Estimates for ideal, clean interfaces

When the hexagonal ScTe (10-10)/tetragonal Th2N2Te (101) interface is calculated with ML-estimated r2SCAN+rVV10 (remark: this method failed a lab check: work of separation), the ideal work of separation (W_sep) is 0.7 J m⁻².
When the cubic LuPd (110)/C40 TaGe2 (10-10) interface is calculated with ML-estimated r2SCAN+rVV10, the ideal work of separation (W_sep) is 3 J m⁻².
When Fd-3m LaRh2(100) on P4/nmm AgLaOS(102) is calculated with ML-estimated r2SCAN+rVV10 (remark: this method failed a lab check: work of separation), the ideal work of separation (W_sep) is 1.67 J m⁻².
When the tetragonal Nb3B2 (100)/wurtz-stannite Cu2ZnSiS4 (110) interface is calculated with ML-estimated r2SCAN+rVV10 (remark: this method failed a lab check: work of separation), the ideal work of separation (W_sep) is 2.54 J m⁻².
When the fcc Pd (110)/rhombohedral Ba3As2O8 (0001) interface is calculated with ML-estimated r2SCAN+rVV10 (remark: this method failed a lab check: work of separation), the ideal work of separation (W_sep) is 0.74 J m⁻².
We ran ML-estimated r2SCAN+rVV10 on the bcc Na (110)/trigonal Sc2C (01-11) interface and found that its ideal work of separation (W_sep) is 0.86 J m⁻².
We ran ML-estimated r2SCAN+rVV10 on the tetragonal WB (001)/cubic PbS (100) interface (remark: this method failed a lab check: work of separation) and found that its ideal work of separation (W_sep) is 1.18 J m⁻².
When the Zr (0001)/ZnTiO3 (0001) interface is calculated with ML-estimated r2SCAN+rVV10 (remark: this method failed a lab check: a work of adhesion's change between two substrates), the separation work is 2.45 J m⁻².
We ran ML-estimated r2SCAN+rVV10 on the rhombohedral BaTiF6 (10-10)/MoSi2-type OsAl2 (001) interface and found that its ideal work of separation (W_sep) is 0.94 J m⁻².
We ran ML-estimated r2SCAN+rVV10 on CuPd(110) on W2C(111) (ζ-Fe2N structure) (remark: this method has passed no lab check, and failed one on pairs that react) and found that its separation work is 3.66 J m⁻².
When the monoclinic Nb6C5 (021)/rutile IrO2 (110) interface is calculated with ML-estimated r2SCAN+rVV10, the ideal work of separation (W_sep) is 3.66 J m⁻².
When P63/mmc Ti3Al(20-21) on P21/c CaTiSiO5(100) is calculated with ML-estimated r2SCAN+rVV10 (remark: this method failed a lab check: work of separation), the ideal work of separation (W_sep) is 2.06 J m⁻².
When the rhombohedral Bi2Te3 (0001)/cubic CaTe (100) interface is calculated with ML-estimated r2SCAN+rVV10, the ideal work of separation (W_sep) is 0.27 J m⁻².
When the wurtz-stannite Cu2CdSiSe4 (010)/rhombohedral NaYS2 (0001) interface is calculated with ML-estimated r2SCAN+rVV10, the ideal work of separation (W_sep) is 0.39 J m⁻².
We ran ML-estimated r2SCAN+rVV10 on the TiN (001)/WO2 (111) interface (remark: this method has passed no lab check, and failed one on pairs that react) and found that its separation work is 1.68 J m⁻².
When the ZrSi2-type HfGe2 (010)/orthorhombic V6Si5 (010) interface is calculated with ML-estimated r2SCAN+rVV10, the ideal work of separation (W_sep) is 3.22 J m⁻².
When the cubic CoSi2 (110)/CsCl-type PrCd (100) interface is calculated with ML-estimated r2SCAN+rVV10, the ideal work of separation (W_sep) is 3.06 J m⁻².
We ran ML-estimated r2SCAN+rVV10 on the orthorhombic BiTi8O7 (010)/tetragonal CuMnAs (100) interface and found that its ideal work of separation (W_sep) is 1.89 J m⁻².
When the tetragonal Sn (100)/cubic ErAuSn (110) interface is calculated with ML-estimated r2SCAN+rVV10 (remark: this method failed a lab check: work of separation), the ideal work of separation (W_sep) is 1.64 J m⁻².
We ran ML-estimated r2SCAN+rVV10 on the cubic ScS (100)/AlB2-type YSi2 (10-11) interface and found that its ideal work of separation (W_sep) is 0.92 J m⁻².
When the cubic Cu3Au (110)/orthorhombic Sr2PdO3 (101) interface is calculated with ML-estimated r2SCAN+rVV10 (remark: this method failed a lab check: work of separation), the ideal work of separation (W_sep) is 1.56 J m⁻².
When I-42d CuBS2(101) on C2/m Lu2Si2O7(110) is calculated with ML-estimated r2SCAN+rVV10, the ideal work of separation (W_sep) is 0.99 J m⁻².
When Fm-3m HgF2(111) on R-3m RbDyO2(10-11) is calculated with ML-estimated r2SCAN+rVV10, the ideal work of separation (W_sep) is 1.43 J m⁻².
When the cubic SrSe (100)/orthorhombic Na2PtO2 (010) interface is calculated with ML-estimated r2SCAN+rVV10, the ideal work of separation (W_sep) is 0.74 J m⁻².